Surrogate-model predictions

crystal & space group & case & functional & remark & result \\
\hline
3C-SiC & F-43m & S on Si's site next to Zr on C's site & surrogate HSE06 & shallow levels aren't counted & transition level above valence band (+1/0) 1.81 eV \\
α-Al2O3 & - & P-on-Al substitution as a nearest neighbour of Y at a site normally held by Al & ML-HSE06 & shallow levels aren't counted & position of the 0/-2 level above the VBM 6.04 eV \\
o-HfO2 & Pca21 & Mo occupying one Hf site in the first coordination shell of substitutional K on the Hf site & ML-estimated HSE06 & shallow levels aren't counted & -1/-2 level, VBM-referenced 3.39 eV \\